Machine-learning estimates, not calculations

crystal & theory & remark & work of separation (WoS) [J/m^2] \\
\hline
Pnma Ir₃Si₄(100)/I4/mmm Pt₂Si(101) junction & ML-estimated r2SCAN+rVV10 & - & 2.86 \\
I4/mcm CuAl2(101) on Fd-3m MgAl2O4(110) & ML-estimated r2SCAN+rVV10 & this method failed a lab check: work of separation & 1.26 \\
P-421m BaTe3(001) on Fm-3m NaCl(100) & ML-estimated r2SCAN+rVV10 & - & 0.17 \\
Pnma TiSi(001)/P6₃/mmc Cd(10-11) junction & ML-estimated r2SCAN+rVV10 & - & 1.83 \\